* strontium scandate in Fd-3m, O self-interstitial: ML-DFT-HSE06 (remark: further charges may be stable) transition level ε(0/+) measured from the VBM 0.61 eV
* SrPtSeO6 in P312, Se vacancy: ML-r²SCAN with HSE06 band edges (remark: further charges may be stable) transition level ε(0/+) measured from the VBM 0.97 eV
* InAl3N4 in Cm, C-on-N substitution: ML-r²SCAN with HSE06 band edges (remark: further charges may be stable) transition level ε(0/+) measured from the VBM 0.54 eV
* Be2GeSiAs4 in I-4, O-on-As substitution: ML-DFT-HSE06 (remark: further charges may be stable) transition level ε(0/+) measured from the VBM 0.22 eV
* Cu2HgSiTe2S2 in C2, Al on Si's site: ML-DFT-HSE06 (remark: further charges may be stable) transition level ε(0/+) measured from the VBM 0.01 eV
* silicon diarsenide in Pbam, S-on-As substitution: ML-r²SCAN+rVV10 with HSE06 band edges (remark: further charges may be stable) transition level ε(0/+) measured from the VBM 1.21 eV
* AlInGaP3 in R3m, P self-interstitial: ML-r²SCAN with HSE06 band edges (remark: further charges may be stable) transition level ε(0/+) measured from the VBM 0.84 eV
* K3BAs2 in C2/c, Ba-on-K substitution: ML-r²SCAN+rVV10 with HSE06 band edges (remark: further charges may be stable) transition level ε(0/+) measured from the VBM 1.84 eV
* InP in F-43m, Sn on In's site: ML-r²SCAN+rVV10 with HSE06 band edges (remark: further charges may be stable) transition level ε(0/+) measured from the VBM 1.39 eV
* Li4OsH6 in P21, H vacancy: ML-r²SCAN with HSE06 band edges (remark: further charges may be stable) transition level ε(0/+) measured from the VBM 2.30 eV
* Y4Mg2ZnIn2O12 in C2/m, Dy-on-Zn substitution: ML-DFT-HSE06 (remark: further charges may be stable; 4f levels left out) transition level ε(0/+) measured from the VBM 4.38 eV
* yttrium vanadate in I41/amd, Mg-on-Y substitution: ML-r²SCAN with HSE06 band edges (remark: further charges may be stable) transition level ε(0/+) measured from the VBM 0.62 eV